Values estimated by a neural network for known or invented materials (not calculations).

We ran ML-r2SCAN+rVV10 and HSE06 on Al2BaSeS3 (P-1, no. 2) and found that its static dielectric constant is 9.1.
When Ru3Ni4In3Sr2O18 (P2_1/c, no. 14) is calculated with ML-r2SCAN and HSE06, the static dielectric constant is 19.0.